All values below are estimates from a machine-learned model of what the named method would give, not calculations or measurements. Some random noise has been added.

Note that the surrogate HSE06 pairing energy (isolated neutral defects minus neutral pair, positive if bound) for the nearest-neighbour pair of an extra C atom between lattice sites and Nb on the Si sublattice in SiGe (F-43m) is about 2.46 eV.
Turning to one Mn atom in an interstitial position at the interface of Ge(001) with an overlayer of NiGe (remark: an idealized interface), the surrogate r2SCAN segregation energy amounts to -2.1 eV.
Result for interstitial Pt where Nb3Au (relaxed from COD 1510254) meets SiGe(001) (remark: an idealized interface), surrogate r2SCAN level, dopant segregation energy: -2.5 eV.
The surrogate HSE06 functional places the binding energy (separated minus paired, all defects neutral) for germanium with a single F interstitial sitting right next to the Ni_i defect at about 0.6 eV.
Modelling germanium containing the O_i defect attached to a vacancy whose nearest neighbours include one Be with surrogate HSE06, one finds that the sequential binding energy (energy with which the preformed neutral cluster holds one further neutral interstitial) is 2.3 eV.
Question: For a single Mn interstitial and the Ta_i defect in adjacent positions in the monoclinic HfO2 lattice (remark: all defects neutral), what is the pairwise binding energy in surrogate HSE06? Answer: about 0.29 eV.
